Rough figures, taken from calculations and perturbed at random.

This section concerns boron incorporated on aluminum, gallium or indium sites at the interface between In0.5Al0.5As and the In0.5Ga0.5As(001) substrate (1.44·10¹⁴ at./cm²), whose interfacial segregation energy relative to bulk In0.5Al0.5As in approximate r2SCAN is about -0.20 eV.
The predicted dopant segregation energy (interface minus Si bulk) for Se in place of Ge or Si at the interface of Ge on Si(001) (1.69×10¹⁴ per cm²), using approximate HSE06, is 0.0 eV.
Within approximate r2SCAN, the dopant segregation energy (interface minus Si bulk) for Pb replacing Ge or Si at the interface between Si0.5Ge0.5 and the Si(111) substrate (0.65·10¹⁴ at./cm²) (remark: the alloy is an ordered stand-in) comes to about -0.11 eV.
Our approximate HSE06 estimate of the dopant segregation energy (interface minus Ge bulk) for Sb substituting for Ge or Si at the interface between Si0.5Ge0.5 and the Ge(001) substrate (1.55·10¹⁴ at./cm²) (remark: the alloy is an ordered stand-in) is about -0.1 eV.
Method: approximate r2SCAN; property: dopant segregation energy (interface minus Si bulk); structure: Be substituting for Ge or Si at the Si/Si0.75Ge0.25(001) interface (0.83·10¹⁴ at./cm²) (remark: the alloy is an ordered stand-in); value: about -0.2 eV.
Result for Mg_Ge or Mg_Si at the Ge/Si(110) interface (1.59·10¹⁴ at./cm²), approximate r2SCAN level, dopant segregation energy (interface minus Si bulk): -1.0 eV.
Evaluating the interfacial segregation energy relative to bulk InP for Bi incorporated on As or P sites at the In0.5Al0.5As/InP(001) heterojunction interface (1.43·10¹⁴ at./cm²) with approximate HSE06 gives about -0.04 eV.
Entry for Na in an interfacial interstitial site of the Ge-on-Si(110) heterostructure (0.8·10¹⁴ at./cm²): approximate r2SCAN dopant segregation energy (interface minus Si bulk) = -0.45 eV.
With approximate HSE06, the dopant segregation energy (interface minus Ge bulk) for Zn_Ge or Zn_Si at the Ge/Si(110) interface (1.59·10¹⁴ at./cm²) is 0.08 eV.
Approximate HSE06 interfacial segregation energy relative to bulk GaSb for substitutional Ge on the Ga site at the InAs/GaSb(001) interface (1.33·10¹⁴ at./cm²): -0.02 eV.
Entry for Si incorporated on Ga or In sites at the In0.5Ga0.5As/InP(001) heterojunction interface (1.43·10¹⁴ at./cm²) (remark: another sort of site lies lower): approximate r2SCAN interfacial segregation energy relative to bulk In0.5Ga0.5As = 0.0 eV.
The entry for F in an interfacial interstitial site of the Ge-on-Si(110) heterostructure (0.8·10¹⁴ at./cm²) records the approximate r2SCAN dopant segregation energy (interface minus Si bulk) as -0.04 eV.
Checked the approximate r2SCAN interfacial segregation energy relative to bulk GaAs for substitutional N on the As site at the In0.25Ga0.75As/GaAs(001) interface (0.78·10¹⁴ at./cm²) and got about -0.2 eV.
The approximate r2SCAN number for the interfacial segregation energy relative to bulk Si0.75Ge0.25 of S replacing Ge or Si at the interface between Si0.75Ge0.25 and the Si(001) substrate (1.69·10¹⁴ at./cm²) (remark: the alloy is an ordered stand-in) is about 0.04 eV.
Here the interfacial segregation energy relative to bulk Si0.5Ge0.5 for Te replacing Ge or Si at the interface between Si0.5Ge0.5 and the Si(001) substrate (1.69·10¹⁴ at./cm²) (remark: the alloy is an ordered stand-in) is given by approximate r2SCAN as -0.1 eV.
